Every entry in this file is a machine-learned estimate of what the listed functional would return, not a calculated or measured result. Some random noise has been added.

Question: For the Sc_i defect at the interface between Rh2Ge and Si(001) (remark: an idealized interface), what is the segregation energy (minimum dopant energy over interface sites minus its energy within the semiconductor) in ML-r2SCAN? Answer: -3.3 eV.
Checked the ML-r2SCAN interface segregation energy (referenced to the dopant inside the semiconductor, negative if the best interface site attracts it) for Li on Ge(110) with an interstitial C atom at the interface (remark: an idealized interface) and got -2.61 eV.
If you need the interface segregation energy (lowest-energy interface site minus semiconductor bulk site) for interstitial Al at the Si(001) face beneath a layer of Hf3Ge2 (remark: an idealized interface), ML-r2SCAN gives -1.43 eV.
Result for B substituting for Si in the interfacial region of VPt3 (relaxed from COD 2311011)/SiGe(001) (remark: an idealized interface), ML-r2SCAN level, minimum segregation energy (interface minus semiconductor interior, at the most favourable site): -0.1 eV.
The ML-r2SCAN value of the minimum segregation energy (interface minus semiconductor interior, at the most favourable site) for an extra Fe atom between lattice sites at the interface that Ge(110) forms with YPt3 (relaxed from COD 1537937) (remark: an idealized interface) is about -2.0 eV.
